Properties predicted by machine learning for materials that may not exist (not calculations).

ML-r2SCAN predicts that BiCd2Cs2InTe6 (C2/c) has a Young's modulus of 24.4 GPa.
ML-r²SCAN+rVV10 predicts that PbSe4Sn (I4/mmm) has a hydrostatic bulk modulus of 45 GPa.
ML-r2SCAN gives DyNi3B2 (P6/mmm) a resistivity times mean free path of 9.6 ×10⁻¹⁶ Ω m².
ML-r2SCAN gives Ni4Pd (I4/m) a vibrational free energy (50 K) of 34.7 meV/atom.
ML-HSE06 gives Ba2Nb2O12TiW (P3) an estimated band gap with spin-orbit coupling of 4.84 eV.
ML-r2SCAN predicts that Rb2ZrSe3 (C2/m) has a r2SCAN gap without the coupling of 1.81 eV.
ML-r2SCAN gives Mn3Pd12Ti (P4/mmm) a resistivity times mean free path of 12.9 ×10⁻¹⁶ Ω m².
ML-r2SCAN predicts that CuNi6V4Y5 (P1) has a Poisson ratio of 0.337.
ML-r2SCAN gives ordered Ir7Al0.5Ga0.5 (Amm2) a formation energy with spin-orbit coupling of -0.14 eV/atom.
ML-r2SCAN predicts that Y5Fe2Ge5 (C2/m) has a reflectance (550 nm) of 45.6 %.
ML-r2SCAN predicts that CrCoAs2 (Pmn21) has a hydrostatic bulk modulus of 104 GPa.
ML-r2SCAN predicts that AsORuTb (P4/nmm) has a Young's modulus of 136 GPa.
ML-r2SCAN predicts that MoPd2Sr (Pmn21) has a hydrostatic bulk modulus of 91 GPa.
ML-r2SCAN gives Cu6ScSnY6 (Pmmm) a spin polarisation at Fermi level of 5 %.
ML-r2SCAN gives Al2La9MoRu2 (Cmm2) a lowest plasma frequency of 1.64 eV.
ML-r2SCAN gives AlSr4Zn3 (Pmm2) a states at the Fermi level of 0.74 per eV per atom.
ML-r²SCAN+rVV10, against HSE06's band edges predicts that bismuth at the tellurium position in BeTe (P63mc) has a defect's deepest level, from the nearer band edge of 0.58 eV.
ML-r²SCAN+rVV10 gives Al2InPd6 (I4/mmm) a cohesive energy of 4.78 eV/atom.
ML-r2SCAN gives AgPd2 (C2/m) a lowest plasma frequency of 4.05 eV.
ML-r2SCAN predicts that In6IrZr (P4/mmm) has a spin polarisation at Fermi level of -1 %.
ML-r2SCAN gives CaHf2O6Sn (Pmc21) a Young's modulus of 195 GPa.
ML-HSE06 gives NaBaLaBr6 (P-31c) an estimated least direct gap with spin-orbit coupling of 5.53 eV.
ML-HSE06 + spin-orbit coupling gives Ga0.0625In0.9375As/AlSb0.8125As0.1875 grown on InP(110) an estimated first layer's gap of 0.358 eV.
ML-r²SCAN shifted to the HSE06 gap predicts that BrO7Ta3 (Pnma) has an onset of direct absorption at 10 per μm of 3.89 eV.
ML-r²SCAN+rVV10 gives In2La2Sc (Imm2) a transverse sound speed of 2.05 km/s.
ML-r²SCAN shifted to the HSE06 gap gives As2CaO7Sr (P-1) an estimated onset above band gap of 0.363 eV.
ML-r2SCAN gives a neutral carbon vacancy in C6Ca (P63/mmc) (carbon chemical potential at its upper limit) a unrelaxed formation energy of 3.10 eV.
ML-r²SCAN+rVV10 gives Er3Sb4Ti2V (Fm-3m) a bulk over shear modulus of 1.76.
ML-r²SCAN+rVV10 gives AuGaLa2 (Cmcm) a formation energy with spin-orbit coupling of -0.76 eV/atom.
ML-r2SCAN gives Ca2IrSc2 (C2/m) an elastic constant (C13) of 24 GPa.
ML-r²SCAN+rVV10 predicts that a film of thallium(0001) on Mo-terminated trimolybdenum silicide (110) has a spacing of 2.12 Å.
ML-r2SCAN gives CoZn2 (Fd-3m) a highest phonon frequency of 267 cm-1.